Estimates, from a fitted model

Columns: ML-estimated formation enthalpy [eV per atom]; ML-estimated thermal conductivity κ [W/(m K)]; ML-estimated highest phonon frequency [cm⁻¹]
RbBrCl$_{2}$ is -1.22 0.56 323
LuSH is -1.64 5.6 975
K$_{3}$V$_{2}$S$_{11}$ (potassium vanadium sulfide) is -0.89 1.29 542
La$_{0.91}$Hf$_{0.09}$H$_{3}$ (lanthanum hafnium hydride) (space group Fm-3m) is -0.60 3.15 1554
Fe$_{2}$W$_{3}$O$_{8}$ (iron tungsten oxide) is -1.85 5.3 778
Y5Os2 is -0.25 1.58 195
Ba$_{3}$Si$_{3}$Cl$_{4}$O$_{23}$ is -1.43 2.47 1146
Ca$_{2}$Si$_{5}$As$_{2}$P$_{10}$ is -0.47 3.19 537